Estimates for ideal, clean interfaces

At the surrogate r2SCAN+rVV10 level, the CoPt(001) (P4/mmm)/Na3AgO2(001) (Ibam) interface (remark: this method failed a lab check: work of separation) shows an interfacial work of separation of 0.72 J m-2.
At the surrogate r2SCAN+rVV10 level, the TiN(001)/Bi2O3(−101) interface (remark: this method failed a lab check: a work of adhesion's change between two substrates) shows an interfacial work of separation of 1.26 J m-2.